Estimates, from a fitted model

For each compound: ML-estimated effective electron mass [m₀]; ML-estimated Debye temperature [K]
O5Ta4 (#137) | 2.02 437
Si0.97Ge0.03 (#227) | 0.296 609
GeN | 0.445 433
CuGaGdO4 | 0.91 431
RbHgAs | 0.0499 159
N10SrZr7 | 0.66 562
chalcopyrite Sb2SiZn | 0.232 280
Cd2Si | 0.155 273
Al6Cd3MnS13 | 0.55 310
FeInMg2O5 | 5.7 546
Cs2GeLi2S4 | 0.76 207
Pb0.4Sn0.6Se (#225) | 0.053 187
In0.9755Eu0.0245Se | 0.135 170